Neural-network predictions for materials that may not exist:

## SrCu3Bi (P4/nmm)
ML-r2SCAN results
resistivity ρ at 300 K: 32.9 uOhm cm

## hexagonal Ti3Cu12SiNi36 (P6/mmm)
ML-PBEsol with spin–orbit coupling results
resistivity ρ at 300 K: 17.8 uOhm cm

## Ga7N6 (R3m)
ML-PBEsol results
resistivity ρ at 300 K: 31.4 uOhm cm

## orthorhombic Sc2Pt (Pnma)
ML-r2SCAN results
resistivity ρ at 300 K: 120 uOhm cm

## hexagonal molybdenum monocarbide (MoC) (P-6m2)
ML-PBEsol with spin–orbit coupling results
resistivity ρ at 300 K: 9.1 uOhm cm

## YSc2MgC (P4/mmm)
ML-r2SCAN results
resistivity ρ at 300 K: 58 uOhm cm

## orthorhombic SmRh3Ge2 (Imma)
ML-r2SCAN results
resistivity ρ at 300 K: 23.6 uOhm cm

## cubic Sr3Ni2P (Fd-3m)
ML-r2SCAN results
resistivity ρ at 300 K: 67 uOhm cm

## hexagonal ScTiB4 (P6/mmm)
ML-PBEsol with spin–orbit coupling results
resistivity ρ at 300 K: 7.1 uOhm cm

## Sc5Ti5P2N2 (Pnma)
ML-r2SCAN results
resistivity ρ at 300 K: 110 uOhm cm

## tetragonal AuZn (P4/mmm)
ML-PBEsol results
resistivity ρ at 300 K: 7.3 uOhm cm

## CaLa21YGe4Ir13 (P-31m)
ML-r2SCAN results
resistivity ρ at 300 K: 116 uOhm cm

## orthorhombic Nb2ZrP (Cmmm)
ML-r2SCAN results
resistivity ρ at 300 K: 29.7 uOhm cm

## rhombohedral Au5Sb2 (R-3m)
ML-r2SCAN results
resistivity ρ at 300 K: 21.3 uOhm cm

## monoclinic LaAl4Si3 (C2/m)
ML-PBEsol results
resistivity ρ at 300 K: 19.9 uOhm cm

## orthorhombic Ta3Rh3Pd2 (Pmmm)
ML-r2SCAN results
resistivity ρ at 300 K: 25.6 uOhm cm